Approximate values from a learned model (not first-principles results):

When AgAl5Te8 (P-42m) is calculated with ML-r2SCAN+rVV10, the electron DOS mass mde is 0.7 m0.

When BaFe₂TeO₆ (No. 15) is calculated with ML-r2SCAN, the electron DOS mass mde is 9 m0.

We ran ML-r2SCAN on Ca₂ThSi₈O₂₀ (No. 119) and found that its electron DOS mass mde is 0.6 m0.

We ran ML-r2SCAN on Ag3MgF7 (Cm) and found that its electron DOS mass mde is 12 m0.

When Mg4Ge3CO12 (P-1) is calculated with ML-r2SCAN, the electron DOS mass mde is 0.4 m0.

We ran ML-r2SCAN+U on Sr₃CoAlO₆ (No. 15) and found that its electron DOS mass mde is 17 m0.

We ran ML-r2SCAN+U+rVV10 on MnFe2Br8 (C2/m) and found that its electron DOS mass mde is 11 m0.

When K₃MoN₃ (No. 156) is calculated with ML-r2SCAN, the electron DOS mass mde is 1.7 m0.